ML-r²SCAN+U shifted to the HSE06 gap gives Rb2MnZnMoO5 in Pm a direct absorption onset at α = 10 μm⁻¹ of 3.4 eV.